# Values estimated by a neural network for real and hypothetical materials (not first-principles results)

MoAl5/c-BN(110) Schottky junction / ML-r2SCAN with HSE06 band edges (remark: this method failed a lab check) / Schottky barrier Φn 2.66 eV
Hf4CuAg (P4/mmm, no. 123) / ML-DFT (r2SCAN) / plasma energy 3.38 eV
N in an hcp Co matrix (T = 650 K) / ML-DFT (r2SCAN) / intergranular segregation free energy -0.51 eV
PrScO3 (praseodymium scandate) (C2/c, no. 15), neutral vacancy on the praseodymium sublattice, Pr-rich conditions / ML-DFT (r2SCAN) / formation enthalpy 12.84 eV
P-421c Pd4Se(100) on P-1 Ca2V2O7(100) / ML-r2SCAN+rVV10 (remark: this method failed a lab check) / work of separation W_sep 0.95 J/m^2
BN (boron nitride) (P63/mmc, no. 194), carbon substituting for boron / ML-DFT (r2SCAN) (remark: further charges may be stable) / (0/+) level relative to the valence band maximum 3.42 eV
amorphous P0.9La0.1O2.4 on 4H-SiC / ML-r2SCAN with hybrid band edges (remark: a learned potential made the glass; this method failed a lab check) / conduction-band offset (P0.9La0.1O2.4 minus 4H-SiC) 4.71 eV
a-Zr26.7Al11.4O44.5N17.3 / ML-DFT (r2SCAN) (remark: a learned potential made the glass) / total dielectric constant (electronic + ionic) 22.1
Ag2CdSiO4 (Pmn21, no. 31) / ML-DFT (r2SCAN) (remark: without LO-TO splitting) / ω_max(Γ) 902 cm^-1
Hg3NiCr8S16 (P63mc) / ML-DFT (r2SCAN) / predicted energy gap 0.25 eV
CuCr3P2Se2 (P-4m2, no. 115), vacancy on the selenium sublattice / ML-hybrid DFT (HSE06) (remark: further charges may be stable) / (-/0) level relative to the valence band maximum 0.67 eV
MgZnGeO4(001) slab (Imma, no. 74) / ML-DFT (r2SCAN) / E_surf 1.36 J/m^2
IrPd5ZnS2(116) slab (I-4m2, no. 119) / ML-DFT (r2SCAN) / electron work function 5.00 eV
Cu2Cd3Zn4GeS10 (Pmm2, no. 25) / ML-r2SCAN and r2SCAN+rVV10 / static relative permittivity 9.8
CdTe/CdSeTe (87.5% Te) interface, coherently strained to (110)-oriented MgTe / ML-HSE06 + SOC (remark: this method failed a lab check) / valence-band offset (CdTe minus CdSe0.125Te0.875) 0.09 eV
Ga2GeO5 (Cmcm, no. 63), chlorine substituting for oxygen, in the growth limit that most favours this defect / ML-r2SCAN with HSE06 band edges (remark: further charges may be stable) / defect formation enthalpy with the Fermi energy at midgap 1.30 eV